Machine-learning estimates, not calculations

Formula, Symmetry, System, Functional, Remark, Result
monoclinic HfO2, P21/c, nearest-neighbor pair of Mo at a Hf site and a Mo_Hf substitution, ML-predicted HSE06, shallow levels aren't counted, transition level above valence band (+1/0) 3.3 eV
wurtzite AlN, -, I occupying one N site next to the N_i defect, ML-predicted HSE06, shallow levels aren't counted, transition level above valence band (-1/-3) 5.47 eV
Al2O3, R-3c, "migration of interstitial Zn, corundum, charge 0", ML-predicted r2SCAN, -, migration barrier 1.45 eV
hexagonal La2O3, -, mobile interstitial Ta [+5], ML-r2SCAN, -, migration energy 2.27 eV
monoclinic ZrO2, -, Al at a site normally held by Zr immediately neighbouring the Be_i defect, ML-HSE06, -, charge-neutral pair binding energy 4.1 eV
Cu2O, Pn-3m, Ti_Cu-W_Cu pair, ML-estimated HSE06, -, binding energy (positive if they attract) (between neutral defects) 0.58 eV
AlAs, F-43m, "interstitial nickel diffusion, zinc-blende, charge +2", estimated r2SCAN, -, hopping barrier for long-range diffusion 0.63 eV
α-quartz SiO2, -, one Na atom in an interstitial position immediately neighbouring Ca on the Si sublattice, ML-estimated HSE06, shallow levels aren't counted, transition level above valence band (+1/0) 1.57 eV